Estimates, from a fitted model

For each compound: ML-estimated ε_0; ML-estimated bulk modulus [GPa]
Zn2Sn0.7Si0.3S4 = 9.5 46
ZnCuO2 = 12.4 130
La2BeTiO6 (P21/c) = 32.4 150
GdTiNbO6 = 31.4 150
MnCaSbS6 (Pbcn) = 16.0 45
TeO = 21.3 34
Al0.91In0.09N = 9.7 200
HgAu2Se4 = 20.0 38